ML estimates

ML-r²SCAN gives cubic Pb7GeTe8 (space group Fm-3m) a vibrational energy at 0 K of 13 meV atom⁻¹.

ML-r²SCAN predicts that orthorhombic BiLiSe (space group Pbca) has a vibrational energy at 0 K of 28 meV atom⁻¹.

ML-r²SCAN+rVV10 predicts that tetragonal Ga2O5 (space group I4/m) has a vibrational energy at 0 K of 75 meV atom⁻¹.

ML-r²SCAN+U predicts that V3Bi3B2Cl3O13 (space group P63/m) has a vibrational energy at 0 K of 75 meV atom⁻¹.

ML-r²SCAN predicts that orthorhombic dipotassium hydrogen cyanurate (space group Cmcm) has a vibrational energy at 0 K of 133 meV atom⁻¹.

ML-r²SCAN+U gives rhombohedral SrMg4O8 (space group R-3m) a vibrational energy at 0 K of 71 meV atom⁻¹.

ML-r²SCAN+U predicts that FeTiAsO6 (space group P-31c) has a vibrational energy at 0 K of 77 meV atom⁻¹.

ML-r²SCAN+rVV10 predicts that tetragonal Cd2GeSiP4 (space group I-4) has a vibrational energy at 0 K of 45 meV atom⁻¹.

ML-r²SCAN predicts that rhombohedral BaMgRu2O8 (space group R-3) has a vibrational energy at 0 K of 64 meV atom⁻¹.

ML-r²SCAN predicts that cubic In4GaCu3 (space group I-43m) has a vibrational energy at 0 K of 22 meV atom⁻¹.

ML-r²SCAN predicts that monoclinic Ca3Sn3Se4S2O24 (space group Pc) has a vibrational energy at 0 K of 78 meV atom⁻¹.

ML-r²SCAN gives orthorhombic Zr2SnS5 (space group Pbam) a vibrational energy at 0 K of 36 meV atom⁻¹.

ML-r²SCAN gives tetragonal MgZrPt2Sb2 (space group I-42d) a vibrational energy at 0 K of 29 meV atom⁻¹.

ML-r²SCAN+rVV10 predicts that cubic ordered Mg0.25Zn0.75S (space group P-43m) has a vibrational energy at 0 K of 41 meV atom⁻¹.

ML-r²SCAN gives rhombohedral SnTiN2 (space group R-3m) a vibrational energy at 0 K of 57 meV atom⁻¹.

ML-r²SCAN gives cubic TaPtIn (space group F-43m) a vibrational energy at 0 K of 27 meV atom⁻¹.

ML-r²SCAN+U gives triclinic BaSrPb2O5 (space group P-1) a vibrational energy at 0 K of 42 meV atom⁻¹.

ML-r²SCAN gives Zr3Co7Ge (space group P-6m2) a vibrational energy at 0 K of 33 meV atom⁻¹.

ML-r²SCAN+rVV10 predicts that triclinic C6H4CuN6Se2 (space group P1) has a vibrational energy at 0 K of 161 meV atom⁻¹.

ML-r²SCAN predicts that rocksaline MgMoN2 has a vibrational energy at 0 K of 85 meV atom⁻¹.

ML-r²SCAN gives monoclinic Be2Ir2AsP3 (space group C2) a vibrational energy at 0 K of 58 meV atom⁻¹.

ML-r²SCAN predicts that tetragonal Ag6TiO4(TeO4) (space group I4_1/amd) has a vibrational energy at 0 K of 51 meV atom⁻¹.

ML-r²SCAN predicts that SiV3O6 (space group P63/mcm) has a vibrational energy at 0 K of 81 meV atom⁻¹.

ML-r²SCAN+rVV10 predicts that MgCl2 (space group P-3m1) has a vibrational energy at 0 K of 38 meV atom⁻¹.